Rough figures, taken from calculations and perturbed at random.

Property: (+/0) donor level below the conduction band; system: a complex of boron at the silicon position and a hydrogen interstitial defect (B(Si)–H(i)) in alpha-quartz SiO2 (P3_221); approximate HSE06 value: about 8.40 eV.
As for a complex of boron on a lattice site and a monovacancy (B(Si)–V(Si)) in Si-I, the lowest energy found relative to the nearest-neighbour configuration for defects 3.85 Å apart in charge state -1 with approximate r2SCAN comes out at about -0.1 eV.
Applied to Mg_Ga or Mg_In at the In0.5Ga0.5As/InP(001) interface (1.43×10¹⁴/cm²), approximate r2SCAN gives the dopant energy in bulk In0.5Ga0.5As relative to bulk InP as -0.12 eV.
Estimated ΔE (substituting for P in bulk In0.5Ga0.5P, relative to the main interface site) for Sb_As or Sb_P at the In0.5Ga0.5P/GaAs(001) interface (1.56×10¹⁴/cm²) (approximate r2SCAN): about 0.19 eV.
The E_b (neutral pair from neutral constituents, energy released on pairing) for a complex of sodium at the zinc position and a sulfur vacancy (Na(Zn)–V(S)) in cubic ZnS, according to approximate HSE06, is about 1.80 eV.
Question: For platinum interstitial migration in tetragonal SrTiO3 (doubly positive), what is the 3D migration energy barrier E_m in approximate r2SCAN? Answer: about 3.4 eV.
For sample 10 of the contact of amorphous Ti0.50Si0.50 on silicon with Si replaced by B at plane 3, site 2 (4 Si neighbours), the segregation energy E_seg from the bulk at the approximate r2SCAN (Ansatz, unrelaxed, k points: 4) level of theory is -0.7 eV.
Note that the approximate r2SCAN+rVV10 with HSE06 band edges CBO (WSeS relative to PtSe2) for a WSeS/PtSe2 van der Waals heterostructure is 0.4 eV.
